Estimated by a model fitted to DFT

{"compound": "Co2MnSi(110) grown on ErAs(100)", "method": "surrogate r²SCAN+rVV10", "work of separation [J/m²]": 2.1}
{"compound": "CuAl2(211) grown on monoclinic MoO2(100)", "method": "surrogate r²SCAN+rVV10", "work of separation [J/m²]": 1.8}
{"compound": "Pnma YAlO3(100) on I4/mmm Ca2ZnN2(001)", "method": "surrogate r²SCAN+rVV10", "work of separation [J/m²]": 0.9}
{"compound": "Fm-3m PtIn2(110) on Cmcm Pd3S(001)", "method": "surrogate r²SCAN+rVV10", "work of separation [J/m²]": 2.4}
{"compound": "TmMg(100) grown on HoRh(110)", "method": "surrogate r²SCAN+rVV10", "work of separation [J/m²]": 2.5}
{"compound": "Pd3Sn(100) grown on PtCoO2(0001)", "method": "surrogate r²SCAN+rVV10", "work of separation [J/m²]": 4.6}
{"compound": "CuS(0001) grown on CaCO3(0001)", "method": "surrogate r²SCAN+rVV10", "remark": "this method failed a lab check: work of separation", "work of separation [J/m²]": 0.6}
{"compound": "HfB2(10-11) grown on NaMgF3(001)", "method": "surrogate r²SCAN+rVV10", "remark": "this method failed a lab check: work of separation", "work of separation [J/m²]": 1.1}
{"compound": "R-3m LiPb(10-11) on R3m KBrO3(11-20)", "method": "surrogate r²SCAN+rVV10", "remark": "this method failed a lab check: work of separation", "work of separation [J/m²]": 1}
{"compound": "RuB2(110) grown on Co2MnAl(100)", "method": "surrogate r²SCAN+rVV10", "work of separation [J/m²]": 4.2}
{"compound": "Im-3m Li(110) on R-3m Al4C3(0001)", "method": "surrogate r²SCAN+rVV10", "remark": "this method failed a lab check: work of separation", "work of separation [J/m²]": 1}
{"compound": "P63/mmc Ti3Al(10-10) on Pnma PtGe(001)", "method": "surrogate r²SCAN+rVV10", "work of separation [J/m²]": 3.6}
{"compound": "Zr3AlN(010) grown on ZrS2(0001)", "method": "surrogate r²SCAN+rVV10", "remark": "this method failed a lab check: work of separation", "work of separation [J/m²]": 2.5}
{"compound": "P63/mmc NbSe2(0001) on Pm-3m Ni3Si(100)", "method": "surrogate r²SCAN+rVV10", "work of separation [J/m²]": 2.3}
{"compound": "Zr9S2(001) grown on Mo3Al2C(100)", "method": "surrogate r²SCAN+rVV10", "work of separation [J/m²]": 4.8}
{"compound": "Ta(110)/YAlO3(001) interface", "method": "surrogate r²SCAN+rVV10", "remark": "this method failed a lab check: a work of adhesion's change between two substrates", "work of separation [J/m²]": 2.1}